# ML estimates for known or invented materials (not first-principles results)

formula	space group	case	theory	remark	result
Ir₂S₃	Pbcn, no. 60	F atom occupying a S lattice site, at the defect's most favorable μ limit	ML-r²SCAN with HSE06 band edges	further charges may be stable	defect formation enthalpy with the Fermi energy at midgap 1.65 eV
GeAl₇	P-43m, no. 215	-	ML-r2SCAN	-	formation enthalpy 0.12 eV atom⁻¹